Surrogate-model predictions

The Sc_Ga-Ti_Ga pair in β-Ga2O3 was studied in estimated HSE06 (remark: shallow levels aren't counted), where its transition level for +1/0 relative to the VBM equals 3.58 eV.
Within estimated HSE06, Ti at a Ga site beside Sr on the Ga site in InGaZnO4 (space group P2/m) (an ordered alloy) (remark: shallow levels aren't counted) is found to have a transition level for +2/+1 relative to the VBM of 0.14 eV.
A tin-for-scandium substitution paired with vanadium in an interstitial position in cubic Sc2O3 was studied in ML-estimated HSE06 (remark: shallow levels aren't counted), where its (3+/2+) charge transition level above the VBM equals 3.14 eV.
The nearest-neighbour pair of the Ge monovacancy and a single Li interstitial in zinc-blende SiGe (an ordered alloy) was studied in ML-predicted HSE06 (remark: shallow levels aren't counted), where its ε(0/-1) above the valence band maximum equals 0.35 eV.